Machine-learning estimates, not calculations

Q: What does estimated HSE06 give for a S-on-O substitution next to a Ca-on-Si substitution in quartz (silica) in P3221?
A: The binding energy (positive if they attract) (Ca_Si(0) + S_O(+1) → Ca_Si–S_O(+1)) is 4.86 eV.

Task: estimate the ML-estimated HSE06 result for Co in an interstitial position next to a P-on-Si substitution in 4H-silicon carbide (remark: shallow levels aren't counted).
Answer: transition level above valence band (+1/0) 2.42 eV

Q: What does surrogate HSE06 give for a Zn-on-Zr substitution next to a La-on-Zr substitution in monoclinic HfZrO4 (HZO) in Pc (ordered mixed crystal) (remark: shallow levels aren't counted)?
A: The transition level above valence band (+1/0) is 0.55 eV.

Q: What does ML-estimated r2SCAN give for interstitial Ar diffusion in wurtzite aluminum nitride (neutral)?
A: The migration barrier is 1.08 eV.

Task: estimate the surrogate r2SCAN result for the I–vacancy pair moving on the O sublattice in anatase titanium dioxide (+1 charge state).
Answer: migration barrier 2.8 eV

Q: What does ML-HSE06 give for Cu in an interstitial position next to a Ti-on-In substitution in bixbyite indium oxide in Ia-3?
A: The binding energy (positive if they attract) (Ti_In(+1) + Cu_i(+2) → Ti_In–Cu_i(+3)) is -0.48 eV.

Task: estimate the ML-r2SCAN result for the Na–vacancy pair moving on the Ge sublattice in diamond-cubic germanium (+1 charge state).
Answer: migration barrier 1.72 eV

Q: What does ML-HSE06 give for Sb on Si's site next to interstitial Fe in diamond cubic Si in Fd-3m?
A: The binding energy (positive if they attract) (Fermi level at mid-gap) is -0.17 eV.